Surrogate-model predictions

Formula, Space group, Case, Functional, Remark, Result
monoclinic HfO2, -, H at an interstitial site immediately neighbouring a single C atom replacing Hf, ML-estimated HSE06, shallow levels aren't counted, +3/+2 charge-state transition energy above the VBM 0.23 eV
Al2O3, C2/m, "+2 state of interstitial Fe atoms, θ-phase", ML-r2SCAN, -, migration barrier 0.55 eV
4H-SiC, -, Al_C-O_i complex, estimated HSE06, shallow levels aren't counted, E_C − ε(+2/+1) 2.68 eV